Formula & Space group & Method & Remark & Result \\
\hline
orthorhombic CuGeNS & Pca2_1, #29 & ML-r2SCANh & without LO-TO splitting & highest optical phonon frequency at Γ 681 cm-1 \\
FeB-type zirconium monogermanide (001) surface & - & ML-r2SCAN+rVV10 & - & workfunction 3.81 eV \\